Estimated by a model fitted to DFT

* Ir(001)–W2C(101) interface: ML-r2SCAN+rVV10 (remark: this method has passed no lab check, and failed one on pairs that react) interfacial cleavage energy 5.4 J/m^2
* tetragonal Ta2Se(001)/tetragonal AgGaSe2(110): ML-r2SCAN+rVV10 (remark: this method failed a lab check: work of separation) work of separation (WoS) 0.4 J/m^2
* F-43m InP(100) on Fm-3m AgBr(100): ML-r2SCAN+rVV10 work of separation (WoS) 1 J/m^2
* δ-TaNi3(010)/hexagonal CaIn2P2(10-10): ML-r2SCAN+rVV10 (remark: this method failed a lab check: work of separation) work of separation (WoS) 2.7 J/m^2
* Fm-3m Ni(100) on P21/c MoO2(100): ML-r2SCAN+rVV10 work of separation (WoS) 2.3 J/m^2
* cubic ZrIr3(100)/monoclinic Ni3Sn4(100): ML-r2SCAN+rVV10 work of separation (WoS) 4 J/m^2
* tetragonal SnF4(001)/rhombohedral CuInO2(11-20): ML-r2SCAN+rVV10 work of separation (WoS) 0.5 J/m^2
* rhombohedral NaInS2(10-14)/monoclinic Cu2SnS3(010): ML-r2SCAN+rVV10 work of separation (WoS) 0.7 J/m^2
* Fm-3m TiC(100) on Fm-3m CsH(110): ML-r2SCAN+rVV10 (remark: this method failed a lab check: work of separation) work of separation (WoS) 0.4 J/m^2
* full-Heusler Co2FeAl(111)/orthorhombic PbO(100): ML-r2SCAN+rVV10 (remark: this method failed a lab check: work of separation) work of separation (WoS) 1.1 J/m^2
* Al(001)–β-silicon nitride-structured Si3N4(10−10) interface: ML-r2SCAN+rVV10 (remark: this method failed its lab check) interfacial cleavage energy 2.4 J/m^2
* trigonal Ti6O(0001)/monoclinic Pd5B2(201): ML-r2SCAN+rVV10 work of separation (WoS) 4.7 J/m^2
* Pm-3m TbZn(111) on P6/mmm LaCu2(0001): ML-r2SCAN+rVV10 work of separation (WoS) 2.7 J/m^2
* B1 NdS(100)/orthorhombic Cr3C2(100): ML-r2SCAN+rVV10 work of separation (WoS) 2.3 J/m^2
* I4/mmm SrGa4(112) on F-43m GaSb(110): ML-r2SCAN+rVV10 (remark: this method failed a lab check: work of separation) work of separation (WoS) 1 J/m^2
* cubic LaMg(111)/face-centered cubic Al(100): ML-r2SCAN+rVV10 work of separation (WoS) 2 J/m^2
* face-centered cubic Au(110)/cubic Ta3Al2C(100): ML-r2SCAN+rVV10 work of separation (WoS) 3.7 J/m^2
* fcc Cu(110)/monoclinic SrAl4O7(110): ML-r2SCAN+rVV10 (remark: this method failed a lab check: work of separation) work of separation (WoS) 1.4 J/m^2
* V(110)–CaO(001) interface: ML-r2SCAN+rVV10 (remark: this method failed a lab check: a work of adhesion's change between two substrates) interfacial cleavage energy 1.2 J/m^2
* K2NiF4-type Ba2ZrS4(001)/cubic spinel ZnAl2S4(100): ML-r2SCAN+rVV10 work of separation (WoS) 0.6 J/m^2
* cubic ZrIr3(100)/body-centered cubic W(100): ML-r2SCAN+rVV10 work of separation (WoS) 6.2 J/m^2
* Pm-3n Nb3Pt(100) on I4/mmm In(101): ML-r2SCAN+rVV10 work of separation (WoS) 2.8 J/m^2
* Im-3m Nb(111) on F-43m InSb(111)A: ML-r2SCAN+rVV10 (remark: this method failed a lab check: work of separation) work of separation (WoS) 2.7 J/m^2
* α-Co2Si(001)/trigonal SnS2(0001): ML-r2SCAN+rVV10 (remark: this method failed a lab check: work of separation) work of separation (WoS) 1.6 J/m^2
* La(001)–LaInO3(010) interface: ML-r2SCAN+rVV10 (remark: this method failed a lab check: a work of adhesion's change between two substrates) interfacial cleavage energy 3.9 J/m^2
* P63/mmc Be(10-10) on P21/m Ir4Si5(001): ML-r2SCAN+rVV10 work of separation (WoS) 3.4 J/m^2
* orthorhombic Ni2Si(001)/tetragonal Ti3Ge(110): ML-r2SCAN+rVV10 work of separation (WoS) 3.9 J/m^2
* monoclinic TaAs2(10-1)/cubic PmPo(100): ML-r2SCAN+rVV10 work of separation (WoS) 1.3 J/m^2
* rhombohedral SrSn2As2(0001)/monoclinic As2Te3(001): ML-r2SCAN+rVV10 (remark: this method failed a lab check: work of separation) work of separation (WoS) 0.4 J/m^2
* 3C-Ag(111)/hexagonal Ta2GaC(0001): ML-r2SCAN+rVV10 work of separation (WoS) 3.3 J/m^2
* tetragonal CuGaSe2(110)/orthorhombic RuGa2(010): ML-r2SCAN+rVV10 work of separation (WoS) 1.3 J/m^2
* Cmce CoGe2(201) on P63/mmc Cd(0001): ML-r2SCAN+rVV10 work of separation (WoS) 1.1 J/m^2